Machine-learning estimates, not calculations

Fm-3m ScB12(110) on R-3c LaCuO3(11-20) was studied in ML-r²SCAN+rVV10, where its W_sep equals 4.44 J/m^2. Within ML-r²SCAN+rVV10, Cmcm HfSi₂(010) grown on I4̄2m Zr₃GeO₈(001) (remark: this method failed a lab check: work of separation) is found to have a W_sep of 3.3 J/m^2. Pm3̄m VIr₃(110) grown on I4₁/a CaZnF₄(001) was studied in ML-r²SCAN+rVV10 (remark: this method failed a lab check: work of separation), where its W_sep equals 1.29 J/m^2. Within ML-r²SCAN+rVV10, Fd3̄m Ti₂C(100) grown on P4/nmm BaHCl(001) (remark: this method failed a lab check: work of separation) is found to have a W_sep of 0.62 J/m^2. Pmmn TaNi3(100) on Pnma TlAgTe(001) was studied in ML-r²SCAN+rVV10 (remark: this method failed a lab check: work of separation), where its W_sep equals 1.87 J/m^2. Pnma LaRhO₃(001) grown on Fddd Ag₂SO₄(011) was studied in ML-r²SCAN+rVV10, where its W_sep equals 1.46 J/m^2. Within ML-r²SCAN+rVV10, I41/amd MoB(001) on Pm-3m TiRu(100) is found to have a W_sep of 5.33 J/m^2. P4/mmm NbIr(100) on Pm-3n Mo3Si(110) was studied in ML-r²SCAN+rVV10, where its W_sep equals 5.9 J/m^2. P6₂22 TaGe₂(101̄0) grown on Pnma LaLuO₃(100) was studied in ML-r²SCAN+rVV10 (remark: this method failed a lab check: work of separation), where its W_sep equals 1.8 J/m^2. Within ML-r²SCAN+rVV10, I4̄3d Bi₄Si₃O₁₂(110) grown on R3̄c IrF₃(101̄4) is found to have a W_sep of 2.14 J/m^2. Within ML-r²SCAN+rVV10, Pmmn TaNi₃(001) grown on P6₃/mmc WB₂(0001) is found to have a W_sep of 5.4 J/m^2. P63/mmc Co(0001) on P6/mmm VB2(10-12) was studied in ML-r²SCAN+rVV10, where its W_sep equals 4.26 J/m^2.